Machine-learning estimates, not calculations

{"formula": "Hf2Te (001) with an Ir (100) overlayer", "xc": "estimated r2SCAN+rVV10", "ideal work of separation (W_sep) [J m-2]": 3.11}
{"formula": "SrNbO3 (101) with a Ti (0001) overlayer", "xc": "estimated r2SCAN+rVV10", "ideal work of separation (W_sep) [J m-2]": 3.35}
{"formula": "P63/m Nb3Se4(10-10) on Fm-3m ThN(100)", "xc": "estimated r2SCAN+rVV10", "ideal work of separation (W_sep) [J m-2]": 1.53}
{"formula": "TiTc (111) with a V (110) overlayer", "xc": "estimated r2SCAN+rVV10", "ideal work of separation (W_sep) [J m-2]": 5.53}
{"formula": "Tm2O2S (0001) with a RuTe2 (110) overlayer", "xc": "estimated r2SCAN+rVV10", "ideal work of separation (W_sep) [J m-2]": 0.56}
{"formula": "LuMg (110) with a Hf2Si (101) overlayer", "xc": "estimated r2SCAN+rVV10", "ideal work of separation (W_sep) [J m-2]": 2.7}
{"formula": "Pt (111) with a Ta2AlC (0001) overlayer", "xc": "estimated r2SCAN+rVV10", "ideal work of separation (W_sep) [J m-2]": 6.36}
{"formula": "Fm-3m DyH2(111) on Pnma SrCaGe(101)", "xc": "estimated r2SCAN+rVV10", "remark": "this method failed a lab check: work of separation", "ideal work of separation (W_sep) [J m-2]": 1.01}
{"formula": "Zr (0001)/Al-terminated Ti2AlN (0001) stack", "xc": "estimated r2SCAN+rVV10", "remark": "this method has passed no lab check, and failed one on pairs that react", "separation work [J m-2]": 3.41}
{"formula": "Fm-3m LuS(100) on I41/a CaWO4(001)", "xc": "estimated r2SCAN+rVV10", "remark": "this method failed a lab check: work of separation", "ideal work of separation (W_sep) [J m-2]": 1.37}
{"formula": "ThNiSn (110) with a NdCd (111) overlayer", "xc": "estimated r2SCAN+rVV10", "remark": "this method failed a lab check: work of separation", "ideal work of separation (W_sep) [J m-2]": 2.14}
{"formula": "NdTe (100) with a TaSb2 (10-1) overlayer", "xc": "estimated r2SCAN+rVV10", "ideal work of separation (W_sep) [J m-2]": 1.02}